According to ML-r2SCAN meta-GGA, trigonal KScMo2O8 [P-3m1, #164] has a highest polar longitudinal frequency of 1000 cm-1.
At the ML-r2SCAN+U and HSE06 level, Cs2RbFeF6 [Fm-3m] shows a highest polar longitudinal frequency of 514 cm-1.
At the ML-r2SCAN and HSE06 level, monoclinic Zn2P2O7 [C2/m, #12] shows a highest polar longitudinal frequency of 1275 cm-1.
According to ML-r2SCAN meta-GGA, cubic Cs4Al3Ge3O12Cl [P-43n, #218] has a highest polar longitudinal frequency of 940 cm-1.